Approximate values from a learned model for possibly hypothetical materials (not calculations).

In0.375Al0.25Ga0.375N/AlxGa1−xN (x = 0.0625) heterojunction, strained to Al0.1875Ga0.8125N (0001) by ML-HSE06+SOC (remark: this method failed a lab check) → E_c(Al0.0625Ga0.9375N) - E_c(In0.375Al0.25Ga0.375N) 0.76 eV
SnO2 (100) covered by TaN (10-11) (P-6m2), fit 2 by ML-r2SCAN+rVV10 (remark: this method failed a lab check) → work of separation per unit area 4.55 J/m2